# ML estimates for materials that may not exist

[ML-HSE06+SOC] GaAs1−xSbx (x = 0.9375)/GaAs1−xSbx (x = 0.125) heterojunction, strained to GaSb (001) (remark: this method failed a lab check): electron barrier from the first layer into the second = -0.62 eV
[ML-r²SCAN+rVV10] K2Pb3C3O9F2 [P63/mmc, #194]: shear modulus = 23.0 GPa
[ML-GGA-PBEsol] Cu6PtSi [Pm-3m, #221]: bulk modulus = 189 GPa
[ML-r²SCAN] Ta2CSe2 [P-3m1, #164], Se and C on each other's sites, charge: 0: energy to exchange two nearby atoms = 5.49 eV
[ML-r²SCAN] Sc4Au3O8(151) surface [Cmcm, #63]: surface energy = 0.90 J/m2
[ML-r²SCAN] Mg2RaGe2O7 [I-4, #82]: bulk modulus = 69 GPa
[ML-r²SCAN] Ta6TiW3 [P21/m], (10-2) surface: work function = 4.74 eV
[ML-r²SCAN] IrNi12Ge3 [P4/mmm, #123], neutral vacancy on the Ge sublattice (V_Ge), Ge-rich regime: formation energy = 2.35 eV
[ML-r²SCAN] Ta2Sr2O7(111) surface [Fd-3m, #227]: surface energy = 1.42 J/m2
[ML-HSE] KPuP2O8(201) surface [C2/m, #12], from the bulk band edges: ionization potential = 8.79 eV
[ML-HSE] H20C25N6O7 [P21, #4]: estimated band gap = 2.63 eV
[ML-HSE] Ti2HgAgF11 [C2/m, #12]: estimated band gap = 3.45 eV